In place of calculations or measurements, all entries below give a machine-learned model's estimate of what the named method would yield. Some random noise has been added.

Here the interface segregation energy (lowest-energy interface site minus semiconductor bulk site) for the Bi_Si substitutional defect at the interface of Ir2Si (Co2Si type) on SiGe(110) (remark: an idealized interface) is given by ML-predicted r2SCAN as about -1.3 eV.
The interfacial work of separation obtained with ML-predicted r2SCAN+rVV10 for In(101) in contact with Ta2O5(111) (B-type pentoxide structure) across an interface containing Zr at a dose of 3.0e14 cm^-2 (remark: this method failed a lab check: a work of adhesion's change between two substrates) is 1.21 J/m².
For a single Hf adatom and substitutional F on the S site side by side in monolayer WS2, the pairing energy (isolated neutral defects minus neutral pair, positive if bound) at the ML-predicted HSE06 level of theory is 3.3 eV.
Result for substitutional As on the Si site at the interface of SiGe(110) with an overlayer of Pt (remark: an idealized interface), ML-predicted r2SCAN level, segregation energy per dopant atom: -0.8 eV.
For a single S atom replacing Si at an interface site in the GdSi/Si(110) stack (remark: an idealized interface), the segregation energy expected from ML-predicted r2SCAN is -4.6 eV.
With the ML-predicted r2SCAN+rVV10 functional, the relaxed adhesion energy (work per area to split the interface, minimized over which surface keeps the impurity) for the Pd(001)/rock salt-type TiN(001) stack with Cl at a coverage of 1 ML between the layers (remark: this method has passed no lab check, and failed one on pairs that react) works out to 2.2 J/m².
The ML-predicted r2SCAN result for the best-site segregation energy of a single Cl interstitial sitting between the HfMo2 (relaxed from COD 1522747) film and the Si(001) surface (remark: an idealized interface) is -3.9 eV.
This section concerns the first-neighbour pair formed by the Li_Ge substitutional defect and Sc at an interstitial site in SiGe, ordered as zinc blende (the real alloy is random) (remark: all defects neutral), whose binding energy in ML-predicted HSE06 is 2.7 eV.
The ML-predicted r2SCAN value of the bulk-to-interface segregation energy for N at a site normally held by Si where HfRh meets Si(111) (remark: an idealized interface) is -2.0 eV.
The ML-predicted r2SCAN data give the interface segregation energy for Cr at an interstitial site placed at the ErSi-on-Ge(110) interface (remark: an idealized interface) as -3.08 eV.
This section concerns the Ga(010)/W2C(111) (ζ-Fe2N structure) interface after the addition of an amount of O equivalent to 1.36 ML (remark: this method has passed no lab check, and failed one on pairs that react), whose relaxed separation energy per unit area in ML-predicted r2SCAN+rVV10 is 1.5 J/m2.
Within ML-predicted r2SCAN, the segregation energy per atom (most stable interface position minus a position inside the semiconductor) for the CrGe (FeSi type)/Si(111) heterointerface hosting P occupying one Si site (remark: an idealized interface) comes to -1.2 eV.
The ML-predicted HSE06 cluster binding energy (isolated neutral vacancy and dopants minus the neutral cluster) for a vacant site bordered by one As and three Ga in substitutional positions in Ge is 3.1 eV.
The value we adopt for the ML-predicted HSE06 pairwise binding energy of the 1NN complex of Se on the O sublattice with substitutional Si on the Ti site in TiO2 (P42/mnm) (remark: all defects neutral) is about 0.6 eV.
Checked the ML-predicted r2SCAN+rVV10 relaxed separation work for TiSi2(111) (C54 structure) covered first with N at a dose of 8.9e14 cm^-2 and then with CuAu(101) (remark: this method has passed no lab check, and failed one on pairs that react) and got 1.85 J/m2.
We consider a single Cl interstitial adjacent to Ta substituting for Ge in germanium, for which the ML-predicted HSE06 defect binding energy (pair and separate parts all uncharged, positive means bound) is 1.68 eV.
The dopant segregation energy (best interface site relative to the semiconductor interior, negative if the interface is preferred) for a single O interstitial at the interface that Si(001) forms with amorphous Hf0.6Mg0.4O1.6 (remark: an idealized interface; a learned potential made the glass), according to ML-predicted r2SCAN, is -1.3 eV.
